CaAg2PbBr6 (space group R-3) was studied in ML-r2SCAN+rVV10, where its mean electron mass equals 0.67 m_e.
Within ML-r2SCAN+U, Na5As10S12O8 (space group P-1) is found to have a mean electron mass of 7.5 m_e.
Within ML-DFT-r2SCAN, AgCd2(PO4)2 (space group P-1) is found to have a mean electron mass of 12.7 m_e.
Sr3InBiB2O10 (space group Cmc2_1) was studied in ML-DFT-r2SCAN, where its mean electron mass equals 0.68 m_e.
Within ML-r2SCAN+rVV10, LuBiCl6 (space group C2) is found to have a mean electron mass of 2.61 m_e.
Within ML-DFT-r2SCAN, Ho8SiPb2O16 (space group P-1) is found to have a mean electron mass of 1.37 m_e.
Within ML-r2SCAN+U, Rb2O2 (space group P-4n2) is found to have a mean electron mass of 0.72 m_e.
Within ML-r2SCAN+rVV10, without spin-orbit coupling, over all directions, ScTaO4 (space group P2/c) is found to have a mean electron mass of 2.12 m_e.
Within ML-DFT-r2SCAN, ZrAs2O7 (space group P2_1/c) is found to have a mean electron mass of 1.09 m_e.
La3O4F (space group C2/c) was studied in ML-DFT-r2SCAN, where its mean electron mass equals 1.07 m_e.
Within ML-DFT-r2SCAN, Li2SiN2 (space group I-42d) is found to have a mean electron mass of 0.60 m_e.
Hf2B2O7 (space group Pnma) was studied in ML-DFT-r2SCAN, where its mean electron mass equals 1.80 m_e.
K2ThSe3 (space group Cc) was studied in ML-HSE06 with spin-orbit coupling where it matters, over all directions, where its mean electron mass equals 1.23 m_e.
Within ML-r2SCAN+rVV10, Al10Si2O19 (space group Pm) is found to have a mean electron mass of 0.51 m_e.
Within ML-DFT-r2SCAN, Na3LiGa4Si8O24 (space group P2) is found to have a mean electron mass of 0.46 m_e.
Within ML-r2SCAN+rVV10, SbCNO3F6 (space group P-1) is found to have a mean electron mass of 23.8 m_e.
Within ML-r2SCAN+rVV10, C19H13Cl2NO2S (space group P-1) is found to have a mean electron mass of 7.9 m_e.
Within ML-r2SCAN+U, Ni2As2O7 (space group C2/m) is found to have a mean electron mass of 0.41 m_e.
Within ML-DFT-r2SCAN, LiBiS2 (space group R-3m) is found to have a mean electron mass of 0.31 m_e.
Within ML-DFT-r2SCAN, Al2GeO4F2 (space group P-3m1) is found to have a mean electron mass of 0.47 m_e.
Within ML-r2SCAN+rVV10, LiTlSnSe2 (space group C2/m) is found to have a mean electron mass of 0.28 m_e.
NiBeV4O12 (space group C2) was studied in ML-r2SCAN+U, where its mean electron mass equals 5.8 m_e.
Within ML-HSE06 with spin-orbit coupling where it matters, over all directions, Sr2CdP2 (space group Cmc21) is found to have a mean electron mass of 0.233 m_e.
BaNiB2O5 (space group P1) was studied in ML-r2SCAN+U, where its mean electron mass equals 17.2 m_e.